Task: estimate the ML-HSE result for a substitutional Cl impurity at the O site in trigonal ordered Ge0.5Si0.5O2 (P3121) (remark: further charges may be stable).
Answer: transition level above valence band (0/-1) 4.93 eV